Estimates, from a fitted model

# ML-estimated volume per atom [Å³/atom]; ML-estimated bulk modulus [GPa]; ML-estimated Young's modulus [GPa]; ML-estimated melting temperature [K]
KPrTlF5 | 17.70, 38.1, 46, 971